Predictions of a model fitted to DFT:

With an ML model of the study of a defect (r²SCAN, against HSE06's band edges), we obtain for a substitutional chlorine impurity at the sulfur site (ClS) in ordered Mg0.8Cd0.2S (I4/m, tetragonal) (remark: further charges may be stable) a defect formation enthalpy at mid-gap EF under the growth conditions most favourable to the defect of -0.11 eV.